Machine-learning estimates for possibly hypothetical materials

[ML-r2SCAN with HSE06 band edges] BeB2ON2 in Cmc21, O-site vacancy (V_O), in the growth environment that most promotes this defect (remark: further charges may be stable): defect formation energy at the valence band maximum (q = 0) = 2.74 eV
[ML-r2SCAN+rVV10 with HSE06 band edges] Tl2Cu2NpS4 in C2/m, C substitutional on S (C_S), in the growth environment that most promotes this defect (remark: further charges may be stable): defect formation energy at the valence band maximum (q = 0) = 4.22 eV
[ML-r2SCAN+rVV10 with HSE06 band edges] Sc2Se2Te in I41md, N substitutional on Se (N_Se), in the growth environment that most promotes this defect (remark: further charges may be stable): defect formation energy at the valence band maximum (q = 0) = 1.77 eV
[ML-r2SCAN with HSE06 band edges] CdZnGe2P4 in I-4, Sb on Ge's site, in the growth that favours it most (remark: further charges may be stable): defect formation energy at the valence band maximum (q = 0) = 1.69 eV
[ML-r2SCAN+rVV10 with HSE06 band edges] Sb2TeSe2 in R3m, As substitutional on Te (As_Te), in the growth environment that most promotes this defect (remark: further charges may be stable): defect formation energy at the valence band maximum (q = 0) = 0.61 eV
[ML-r2SCAN with HSE06 band edges] MgZn2S3 in Imm2, Ga substitutional on Zn (Ga_Zn), in the growth environment that most promotes this defect (remark: further charges may be stable): defect formation energy at the valence band maximum (q = 0) = 1.45 eV
[ML-r2SCAN with HSE06 band edges] BiVO2(SeO3)2 in P21/c, N substitutional on O (N_O), in the growth environment that most promotes this defect (remark: further charges may be stable): defect formation energy at the valence band maximum (q = 0) = 4.09 eV
[ML-r2SCAN with HSE06 band edges] Ag2ZnSiTe2S2 in C2, P on Si's site, in the growth that favours it most (remark: further charges may be stable): defect formation energy at the valence band maximum (q = 0) = 1.63 eV
[ML-r2SCAN with HSE06 band edges] RaSi4O9 in P321, La substitutional on Ra (La_Ra), in the growth environment that most promotes this defect (remark: further charges may be stable): defect formation energy at the valence band maximum (q = 0) = 2.07 eV
[ML-r2SCAN with HSE06 band edges] CuGa2O4 in Imma, Mg substitutional on Cu (Mg_Cu), in the growth environment that most promotes this defect (remark: further charges may be stable): defect formation energy at the valence band maximum (q = 0) = 1.19 eV
[ML-r2SCAN+rVV10 with HSE06 band edges] ZrMo2O8 in C2/m, Nb substitutional on Zr (Nb_Zr), in the growth environment that most promotes this defect (remark: further charges may be stable): defect formation energy at the valence band maximum (q = 0) = 1.29 eV
[ML-r2SCAN+rVV10 with HSE06 band edges] Cu2ZnSiTe4 in I-42m, Co substitutional on Zn (Co_Zn), in the growth environment that most promotes this defect (remark: further charges may be stable): defect formation energy at the valence band maximum (q = 0) = 0.78 eV
[ML-r2SCAN+rVV10 with HSE06 band edges] CdZn4Te4S in Imm2, Se substitutional on Te (Se_Te), in the growth environment that most promotes this defect (remark: further charges may be stable): defect formation energy at the valence band maximum (q = 0) = 0.05 eV
[ML-r2SCAN with HSE06 band edges] BiSnPO6 in P-1, Cl on O's site, in the growth that favours it most (remark: further charges may be stable): defect formation energy at the valence band maximum (q = 0) = 2.99 eV
[ML-r2SCAN with HSE06 band edges] AgHg2GaS4 in I-42m, Ce on Ga's site, in the growth that favours it most (remark: further charges may be stable): defect formation energy at the valence band maximum (q = 0) = 1.48 eV
[ML-r2SCAN+rVV10 with HSE06 band edges] Ba2OTe in P4/nmm, F substitutional on O (F_O), in the growth environment that most promotes this defect (remark: further charges may be stable): defect formation energy at the valence band maximum (q = 0) = 0.05 eV